Source of all values: a machine-learned model estimating the named method's output, not calculations or measurements. Some random noise has been added.

Property: relaxed separation work (lower of the values for leaving the impurity on the film or on the substrate); system: the CuPd(110)/In2O3(110) (bixbyite structure) stack with a sheet density of 2.8e14 C atoms per cm² between the layers (remark: this method failed a lab check: a work of adhesion's change between two substrates); surrogate r2SCAN+rVV10 value: 2.1 J/m2.
For reference, the surrogate r2SCAN segregation energy per dopant atom for substitutional S at the boundary between Ge(001) and a film of Yb3Ge5 (remark: an idealized interface) is -3.3 eV.
The value we adopt for the surrogate r2SCAN+rVV10 separation energy per unit area (after relaxation, impurity kept on the side that minimizes the energy) of the Pd(001)/M′-fergusonite-type YTaO4(010) junction incorporating an amount of Cl equivalent to 1.07 ML (remark: this method failed a lab check: a work of adhesion's change between two substrates) is about 0.5 J/m².
Checked the surrogate r2SCAN bulk-to-interface transfer energy (dopant energy at the best interface site minus that in the semiconductor) for one Sc atom in an interstitial position at the junction of Sc and SiGe(110) (remark: an idealized interface) and got -2.76 eV.
Turning to an overlayer of Au(111) on TiN(110) (rock salt structure) with an amount of O equivalent to 0.85 ML at the buried interface (remark: this method has passed no lab check, and failed one on pairs that react), the surrogate r2SCAN+rVV10 work of separation amounts to 0.4 J/m².
At the surrogate r2SCAN level, the minimum segregation energy (interface minus semiconductor interior, at the most favourable site) for interstitial Li in the interfacial region of Pd2Ge/Ge(111) (remark: an idealized interface) is -1.1 eV.
When the interface between Co(0001) and Y2O3(110) (bixbyite structure) containing Cr at a dose of 1.1e15 cm^-2 (remark: not checked against measurements) is treated with surrogate r2SCAN, the work of separation is about 1.8 J/m².
Density functional theory with surrogate r2SCAN+rVV10 puts the film-substrate work of separation (including relaxation, with the impurity remaining on the surface where it is more stable) for a layer of CuZn(110) on a substrate of TaN(001) (rock salt structure) with 0.20 ML of H sandwiched between them (remark: this method has passed no lab check, and failed one on pairs that react) at 2.03 J/m².
